Machine-learning estimates, not calculations

When tetragonal Ta2Si(112) deposited on hexagonal NbSi2(0001) is calculated with ML-predicted r²SCAN+rVV10, the work of separation W_sep is 4.4 J m-2.
We ran ML-predicted r²SCAN+rVV10 on tetragonal Hf2Si(101) deposited on c-BN(110) (remark: this method failed a lab check: work of separation) and found that its work of separation W_sep is 1.92 J m-2.
We ran ML-predicted r²SCAN+rVV10 on Pm-3n V3Sb(111) on P-3m1 PdTe2(0001) and found that its work of separation W_sep is 2.94 J m-2.
When hexagonal Nb2GaC(0001) deposited on hexagonal MoS2(0001) is calculated with ML-predicted r²SCAN+rVV10 (remark: this method failed a lab check: work of separation), the work of separation W_sep is 2.39 J m-2.
When Au(111) on KMgF3(110) (cubic perovskite structure) is calculated with ML-predicted r²SCAN+rVV10 (remark: this method failed a lab check: a work of adhesion's change between two substrates), the work of separation W_sep is 0.42 J m-2.
When L12 VRh3(100) deposited on cubic AgCl(110) is calculated with ML-predicted r²SCAN+rVV10 (remark: this method failed a lab check: work of separation), the work of separation W_sep is 2.01 J m-2.
We ran ML-predicted r²SCAN+rVV10 on defect chalcopyrite ZnIn2Se4(100) deposited on PbFCl-type NdSF(001) and found that its work of separation W_sep is 0.3 J m-2.
We ran ML-predicted r²SCAN+rVV10 on tetragonal TaO2(110) deposited on tetragonal Bi2O2Se(112) (remark: this method failed a lab check: work of separation) and found that its work of separation W_sep is 1.1 J m-2.
When fcc Ag(100) deposited on cubic LaMg(110) is calculated with ML-predicted r²SCAN+rVV10, the work of separation W_sep is 2.03 J m-2.
When orthorhombic VB(010) deposited on hexagonal Be(0001) is calculated with ML-predicted r²SCAN+rVV10, the work of separation W_sep is 4.67 J m-2.
When Fm-3m LaTe(100) on I4/mmm Hf3Te2(001) is calculated with ML-predicted r²SCAN+rVV10, the work of separation W_sep is 0.63 J m-2.
We ran ML-predicted r²SCAN+rVV10 on orthorhombic RuSb2(110) deposited on tetragonal Ga2AsP(100) [zincblende (110)] and found that its work of separation W_sep is 0.8 J m-2.
We ran ML-predicted r²SCAN+rVV10 on cubic Sc3InN(110) deposited on cubic LaRu2(110) and found that its work of separation W_sep is 3.16 J m-2.
We ran ML-predicted r²SCAN+rVV10 on orthorhombic Ag5SbS4(110) deposited on rhombohedral RbLaS2(0001) and found that its work of separation W_sep is 0.32 J m-2.
We ran ML-predicted r²SCAN+rVV10 on hexagonal YGa2(10-11) deposited on tetragonal Zr3Te(101) and found that its work of separation W_sep is 2.3 J m-2.
When Fm-3m Pd(100) on Amm2 KNbO3(100) is calculated with ML-predicted r²SCAN+rVV10 (remark: this method failed a lab check: work of separation), the work of separation W_sep is 0.53 J m-2.
We ran ML-predicted r²SCAN+rVV10 on trigonal SiTe2(10-10) deposited on hexagonal Nb2GaC(0001) and found that its work of separation W_sep is 3.02 J m-2.
We ran ML-predicted r²SCAN+rVV10 on cubic CsPbBr3(100) deposited on tetragonal Pb2ZrTiO6(110) [perovskite (100)] and found that its work of separation W_sep is 1.01 J m-2.
We ran ML-predicted r²SCAN+rVV10 on Fm-3m MgO(100) on Fm-3m BaF2(111) and found that its work of separation W_sep is 0.44 J m-2.
When cubic VH2(110) deposited on cubic LaZn(110) is calculated with ML-predicted r²SCAN+rVV10, the work of separation W_sep is 2.01 J m-2.
We ran ML-predicted r²SCAN+rVV10 on Pm-3m ZrRu(110) on P63/mmc CuS(0001) and found that its work of separation W_sep is 3.08 J m-2.
We ran ML-predicted r²SCAN+rVV10 on orthorhombic ScAlN2(010) [wurtzite (10-10)] deposited on rhombohedral BaSnF6(11-20) and found that its work of separation W_sep is 1.71 J m-2.
We ran ML-predicted r²SCAN+rVV10 on α-MoB-type MoB(110) with a Sr(001) overlayer (remark: this method has passed no lab check, and failed one on pairs that react) and found that its work of separation W_sep is 1.94 J m-2.
We ran ML-predicted r²SCAN+rVV10 on α-V3S(110) deposited on rhombohedral SbI3(0001) (remark: this method failed a lab check: work of separation) and found that its work of separation W_sep is 0.95 J m-2.
When Fm-3m Mg2Sn(111) on P63/mmc InSe(0001) is calculated with ML-predicted r²SCAN+rVV10, the work of separation W_sep is 0.41 J m-2.
When TiAl(101) on GeO2(100) (rutile structure) is calculated with ML-predicted r²SCAN+rVV10 (remark: this method failed a lab check: a work of adhesion's change between two substrates), the work of separation W_sep is 3.54 J m-2.
We ran ML-predicted r²SCAN+rVV10 on monoclinic Ni3Sn4(100) deposited on rhombohedral NiS(11-20) and found that its work of separation W_sep is 1.99 J m-2.
When C49-type ZrSi2(001) with a Na(110) overlayer is calculated with ML-predicted r²SCAN+rVV10 (remark: this method has passed no lab check, and failed one on pairs that react), the work of separation W_sep is 1.05 J m-2.
When hexagonal Pt2Ge(10-10) deposited on cubic CdS(110) is calculated with ML-predicted r²SCAN+rVV10 (remark: this method failed a lab check: work of separation), the work of separation W_sep is 1.22 J m-2.
When SiO2(001) (I-42d) deposited on cubic AgSbF6(100) is calculated with ML-predicted r²SCAN+rVV10, the work of separation W_sep is 1.25 J m-2.
We ran ML-predicted r²SCAN+rVV10 on tetragonal V8N(110) deposited on hexagonal Ru2B3(10-10) and found that its work of separation W_sep is 6.09 J m-2.
We ran ML-predicted r²SCAN+rVV10 on B2 VTc(110) deposited on cubic PbSe(111) (remark: this method failed a lab check: work of separation) and found that its work of separation W_sep is 1.16 J m-2.